a film of a-TbYO₃ on 4H-SiC was studied in ML-r2SCAN with hybrid band edges (remark: a learned potential made the glass; this method failed a lab check; 4f levels left out), where its conduction band step from 4H-SiC to TbYO₃ equals -0.2 eV.

Within ML-r2SCAN+rVV10 with HSE06 band edges, Pb(001) on ThO₂(111) is found to have a barrier height ΦBn of 2.6 eV.

Within ML-r2SCAN meta-GGA, a Sr₃GeO₄(100) slab (Pa-3, no. 205) (from the bulk band edges) is found to have an E_vac − E_VBM of 3.4 eV.

Within ML-r2SCAN meta-GGA, Ca₂Ni₃Sn₅ (Cmc2₁, no. 36) is found to have a shear modulus μ of 41 GPa.